According to ML-r2SCAN, amorphous Si61La39 oxide (remark: a learned potential made the glass) has a ΔE_form of -3.26 eV atom⁻¹.
At the ML-r2SCAN level, amorphous Si46Sr25Al21Mg8 oxide (remark: a learned potential made the glass) shows a ΔE_form of -3.10 eV atom⁻¹.
At the ML-r2SCAN level, melt-quenched amorphous Si0.45Al0.3Sc0.21Mg0.04OxNy (N/(N+O) = 0.13) (remark: a learned potential made the glass) shows a ΔE_form of -2.86 eV atom⁻¹.
At the ML-r2SCAN level, amorphous Si72Al23La5 oxide (remark: a learned potential made the glass) shows a ΔE_form of -2.99 eV atom⁻¹.
At the ML-r2SCAN level, melt-quenched amorphous MgO-Ga2O3-SrO (29.9 mol% Ga2O3 and 5.2 mol% SrO, balance MgO) (remark: a learned potential made the glass) shows a ΔE_form of -2.52 eV atom⁻¹.
At the ML-r2SCAN level, amorphous Ge79Sc21 oxynitride with 40% N (remark: a learned potential made the glass) shows a ΔE_form of -1.70 eV atom⁻¹.
At the ML-r2SCAN level, melt-quenched amorphous Y2O3-Al2O3-SiO2 (37.4 mol% SiO2 and 24.4 mol% Al2O3, balance Y2O3) (remark: a learned potential made the glass) shows a ΔE_form of -3.41 eV atom⁻¹.
At the ML-r2SCAN level, melt-quenched amorphous Sc2O3-doped SiO2 (3.6 mol% Sc2O3) (remark: a learned potential made the glass) shows a ΔE_form of -2.96 eV atom⁻¹.
At the ML-r2SCAN level, melt-quenched amorphous Al2O3-SiO2-La2O3 (33.1 mol% Al2O3 and 7.7 mol% La2O3, balance SiO2) (remark: a learned potential made the glass) shows a ΔE_form of -3.11 eV atom⁻¹.
According to ML-r2SCAN+D3, melt-quenched amorphous Se67Sb24Si9 (remark: a learned potential made the glass) has a ΔE_form of -0.21 eV atom⁻¹.
According to ML-r2SCAN, melt-quenched amorphous Ta0.58Si0.42OxNy (N/(N+O) = 0.13) (remark: a learned potential made the glass) has a ΔE_form of -2.64 eV atom⁻¹.
At the ML-r2SCAN level, melt-quenched amorphous Sc0.8La0.2OxNy (N/(N+O) = 0.22) (remark: a learned potential made the glass) shows a ΔE_form of -2.95 eV atom⁻¹.
At the ML-r2SCAN level, amorphous Si91Mn9 oxide (remark: a learned potential made the glass) shows a ΔE_form of -2.83 eV atom⁻¹.
At the ML-r2SCAN level, melt-quenched amorphous Si0.69Mg0.31OxNy (N/(N+O) = 0.21) (remark: a learned potential made the glass) shows a ΔE_form of -2.48 eV atom⁻¹.
According to ML-r2SCAN, melt-quenched amorphous Si0.9Sr0.1OxNy (N/(N+O) = 0.36) (remark: a learned potential made the glass) has a ΔE_form of -2.20 eV atom⁻¹.
At the ML-r2SCAN+D3 level, amorphous Ge34Si16Sb8Se42 (remark: a learned potential made the glass) shows a ΔE_form of -0.10 eV atom⁻¹.
According to ML-r2SCAN, amorphous Sc51Si27La22 oxynitride with 40% N (remark: a learned potential made the glass) has a ΔE_form of -2.64 eV atom⁻¹.
According to ML-r2SCAN+D3, melt-quenched amorphous Te70Si12Se11Ga7 (remark: a learned potential made the glass) has a ΔE_form of -0.05 eV atom⁻¹.
According to ML-r2SCAN+D3, amorphous As33Sb8Te52S7 (remark: a learned potential made the glass) has a ΔE_form of 0.08 eV atom⁻¹.
At the ML-r2SCAN level, melt-quenched amorphous Si0.76Al0.21Y0.03OxNy (N/(N+O) = 0.17) (remark: a learned potential made the glass) shows a ΔE_form of -2.60 eV atom⁻¹.
According to ML-r2SCAN+D3, melt-quenched amorphous S46Se22Si21Sb11 (remark: a learned potential made the glass) has a ΔE_form of -0.43 eV atom⁻¹.
At the ML-r2SCAN level, melt-quenched amorphous Si0.48Sr0.42Y0.1OxNy (N/(N+O) = 0.2) (remark: a learned potential made the glass) shows a ΔE_form of -2.82 eV atom⁻¹.
At the ML-r2SCAN level, amorphous Ta57La23Sc11S9 oxide (remark: a learned potential made the glass) shows a ΔE_form of -3.12 eV atom⁻¹.
At the ML-r2SCAN+D3 level, melt-quenched amorphous Ge28Si25Se23Te15Sb9 (remark: a learned potential made the glass) shows a ΔE_form of -0.02 eV atom⁻¹.
According to ML-r2SCAN, melt-quenched amorphous Si0.54La0.46OxNy (N/(N+O) = 0.2) (remark: a learned potential made the glass) has a ΔE_form of -2.93 eV atom⁻¹.
According to ML-r2SCAN+D3, amorphous Sb28Pb6Se55S11 (remark: a learned potential made the glass) has a ΔE_form of -0.15 eV atom⁻¹.
According to ML-r2SCAN, amorphous Si49Al29Y22 oxide (remark: a learned potential made the glass) has a ΔE_form of -3.17 eV atom⁻¹.
At the ML-r2SCAN level, amorphous Si74Sc23Mo3 oxynitride with 37% N (remark: a learned potential made the glass) shows a ΔE_form of -2.31 eV atom⁻¹.
According to ML-r2SCAN, melt-quenched amorphous Y0.4Si0.3Al0.3OxNy (N/(N+O) = 0.23) (remark: a learned potential made the glass) has a ΔE_form of -2.87 eV atom⁻¹.
According to ML-r2SCAN, melt-quenched amorphous Si0.49Sr0.38Ta0.13OxNy (N/(N+O) = 0.08) (remark: a learned potential made the glass) has a ΔE_form of -2.95 eV atom⁻¹.
At the ML-r2SCAN level, melt-quenched amorphous GeO2-Ta2O5 (27.4 mol% Ta2O5, balance GeO2) (remark: a learned potential made the glass) shows a ΔE_form of -2.48 eV atom⁻¹.
According to ML-r2SCAN, amorphous Al50As25Sc20Mg5 oxynitride with 13% N (remark: a learned potential made the glass) has a ΔE_form of -2.71 eV atom⁻¹.